All results below come from a machine-learned surrogate that estimates what the named method would give; none is a calculation or measurement. Some random noise has been added.

Turning to the La_Ge substitutional defect and one Ti atom in place of a host Ge atom side by side in germanium, the ML-predicted HSE06 pair binding energy (neutral charge states, negative if unbound) amounts to about 2.00 eV.
Entry for a defect pair in silicon with the Cd-on-Si substitution next to a single F atom replacing Si: ML-predicted HSE06 defect-pair binding energy (all species neutral, positive for attraction) = 2.72 eV.
ML-predicted HSE06 pairwise binding energy for a defect pair in rhombohedral LaAlO3 with Ta substituting for Al next to the V_La defect (remark: all defects neutral): about 4.71 eV.
Density functional theory with ML-predicted HSE06 puts the sequential binding energy (energy with which the preformed neutral cluster holds one further neutral interstitial) for an extra B atom between lattice sites held at the dopant-decorated vacancy B4V in Ge at about 4.04 eV.
In the ML-predicted HSE06 description of one Li atom in an interstitial position as a nearest neighbour of Mg occupying one Hf site in Hf0.5Zr0.5O2 in hafnia's polar orthorhombic form, with Hf and Zr in alternate (001) planes, the binding energy (cost of moving the two defects far apart, all species neutral) is 5.1 eV.
For a system consisting of an interface between Sc (hcp) and Ge(001) containing a single Ti interstitial (remark: an idealized interface), the ML-predicted r2SCAN minimum segregation energy (interface minus semiconductor interior, at the most favourable site) is -1.4 eV.
For reference, the ML-predicted HSE06 neutral-pair binding energy (positive when the pair is more stable than its separate neutral parts) for Al occupying one Mo site next to the Ta_Mo substitutional defect in monolayer MoS2 is 0.7 eV.
